Machine-learning estimates, not calculations

Formula	Theory	Remark	Result
P-3m1 Nd2O2Se(0001) on Fm-3m MgO(100)	ML-r²SCAN+rVV10	-	work per unit area to separate the interface into two free surfaces 0.83 J/m2
tetragonal HfH2(112) on top of hexagonal Ru(0001)	ML-r²SCAN+rVV10	-	work per unit area to separate the interface into two free surfaces 3.6 J/m2
orthorhombic Ni2Si(001) on top of hexagonal AlN(10-10)	ML-r²SCAN+rVV10	this method failed a lab check: work of separation	work per unit area to separate the interface into two free surfaces 2.76 J/m2
tetragonal TaAs(101) on top of β-MoTe2(001)	ML-r²SCAN+rVV10	-	work per unit area to separate the interface into two free surfaces 0.83 J/m2
tetragonal TaO2(100) on top of B1 LiF(100)	ML-r²SCAN+rVV10	this method failed a lab check: work of separation	work per unit area to separate the interface into two free surfaces 0.27 J/m2
cubic Mo3Ga(110) on top of cubic YZn(100)	ML-r²SCAN+rVV10	-	work per unit area to separate the interface into two free surfaces 3.84 J/m2
Pt(001) in contact with Ti-terminated Ti3SiC2(0001)	ML-r²SCAN+rVV10	this method has passed no lab check, and failed one on pairs that react	reversible work per unit area to separate the interface into two free surfaces 6.78 J/m2
orthorhombic SrHfO3(010) on top of tetragonal AgIn5Se8(001)	ML-r²SCAN+rVV10	-	work per unit area to separate the interface into two free surfaces 0.71 J/m2
rhombohedral Ni3S2(10-11) on top of CrSi2-type TaGe2(10-11)	ML-r²SCAN+rVV10	-	work per unit area to separate the interface into two free surfaces 1.74 J/m2
rhombohedral CdCl2(0001) on top of cubic Rb2Se(111)	ML-r²SCAN+rVV10	-	work per unit area to separate the interface into two free surfaces 0.16 J/m2
orthorhombic Cu2GeTe3(010) on top of hexagonal Ti2InN(0001)	ML-r²SCAN+rVV10	-	work per unit area to separate the interface into two free surfaces 2.59 J/m2
Pnma YScO3(001) on P-4m2 InGaP2(112) [zincblende (110)]	ML-r²SCAN+rVV10	-	work per unit area to separate the interface into two free surfaces 1.52 J/m2
P42/mnm IrO2(101) on Pnma SrNbO3(010)	ML-r²SCAN+rVV10	-	work per unit area to separate the interface into two free surfaces 3.13 J/m2
delafossite PtCoO2(11-20) on top of cubic TiRu(110)	ML-r²SCAN+rVV10	-	work per unit area to separate the interface into two free surfaces 3.75 J/m2
Im-3m Fe(110) on I4/mmm TiH2(101)	ML-r²SCAN+rVV10	-	work per unit area to separate the interface into two free surfaces 3.66 J/m2
rhombohedral Ba2NF(0001) on top of tetragonal YPO4(100)	ML-r²SCAN+rVV10	-	work per unit area to separate the interface into two free surfaces 0.96 J/m2